Task: estimate the ML-r2SCAN+SOC result for barium protactinium bromide (BaPaBr$_{6}$) in P3, no. 143.
Answer: r2SCAN E$_{g}$ w/ SOC 1.04 eV

Q: What does ML-r2SCAN+U give for NaCuNbO4 in R-3?
A: The spacing of the two lowest conduction bands in the spin channel of the CBM is 0.01 eV.